* amorphous Sn50Ni27Si12Hf11 oxide: ML-r2SCAN+rVV10 (remark: a learned potential made the glass) Young modulus 118 GPa
* Sc2Ti3Si4Rh2O20 in P3m1: ML-r2SCAN low-frequency dielectric constant 15
* Pr6Zn3Re2Ni3Pt10 in P4/nmm: ML-PBEsol bulk resistivity at room temperature 48 μΩ-cm
* Ba4Re16Pt3Rh21 in P6/mmm: ML-r2SCAN intraband plasma frequency 3.0 eV
* CaMgPd5P2 in P4/mmm: ML-r2SCAN intraband plasma frequency 3.5 eV
* SnCu2Te4 homobilayer: ML-r2SCAN+rVV10 (remark: this method failed a lab check) work of adhesion 0.39 J/m²
* Sr2Zn3Ga2 in C2/m: ML-r2SCAN bulk resistivity at room temperature 37 μΩ-cm
* non-crystalline 68.3GeO2·11.6In2O3·10.4Ga2O3·9.8TiO2: ML-r2SCAN (remark: a learned potential made the glass) low-frequency dielectric constant 10